| formula | space group | theory | remark | result |
|---|---|---|---|---|
| melt-quenched amorphous Te-Ge-Sb (26 at.% Ge and 19 at.% Sb, balance Te) | - | ML-r2SCAN+rVV10 | a learned potential made the glass | modulus of elasticity 23.8 GPa |
| Cr2RhPt2 | Ccce | ML-DFT-r2SCAN | - | unscreened plasma frequency 3.69 eV |
| C5H7Cl3O | P212121 | ML-DFT-r2SCAN | - | static k value 3.74 |
| largely disordered Pt3La/a-HfO2 interface, interfacial oxygen 4.5 nm⁻² | - | ML-DFT-r2SCAN | a learned potential made the glass | unrelaxed work of adhesion 3.32 J/m2 |